Surrogate-model predictions for possibly hypothetical materials (not first-principles results)

With ML-hybrid DFT (HSE06), we obtain for FeP₂Th (Pna2₁) an estimated Eg of 0.39 eV.

Calculations on CdGa₂N₄Si (Pmn2₁) with ML-hybrid DFT (HSE06) yield an estimated Eg of 3.13 eV.

Calculations on AlBa₄GaSr₂Te₈ (P2₁2₁2₁) with ML-hybrid DFT (HSE06) yield an estimated Eg of 2.12 eV.

With ML-hybrid DFT (HSE06), we obtain for lithium disilicate (Aem2) an estimated Eg of 7.08 eV.

Calculations on NiZrO3 (R3c) with ML-hybrid DFT (HSE06) yield an estimated Eg of 5.03 eV.

With ML-hybrid DFT (HSE06), we obtain for Cs₂MgS₂ (Ibam) an estimated Eg of 3.84 eV.

With ML-hybrid DFT (HSE06), we obtain for Ca3Mg3Ga4O12 (P2/c) an estimated Eg of 4.86 eV.

Calculations on BaGeIn₂Te₄ (P2/m) with ML-hybrid DFT (HSE06) yield an estimated Eg of 0.00 eV.

With ML-hybrid DFT (HSE06), we obtain for Al₂BO₆Y (Pmc2₁) an estimated Eg of 7.52 eV.

Calculations on BiCa₄O₁₂RaTa₂ (P2₁2₁2) with ML-hybrid DFT (HSE06) yield an estimated Eg of 1.26 eV.

Calculations on AgPS (Pbcn) with ML-hybrid DFT (HSE06) yield an estimated Eg of 1.05 eV.

With ML-G0W0 with spin-orbit coupling, we obtain for Li2Y2B2WO10 (P21/c) an estimated Eg of 5.73 eV.

With ML-hybrid DFT (HSE06), we obtain for As₂P₂Te₃ (Pm) an estimated Eg of 0.23 eV.

With ML-hybrid DFT (HSE06), we obtain for Co₃F₁₂Na₅ (P6̄2m) an estimated Eg of 0.00 eV.

Calculations on Br₄₈CeSb₁₅ (Cm) with ML-HSE06+D3 yield an estimated Eg of 2.91 eV.

With ML-hybrid DFT (HSE06), we obtain for Co₆S₁₃Sb₃V₃ (P1) an estimated Eg of 0.97 eV.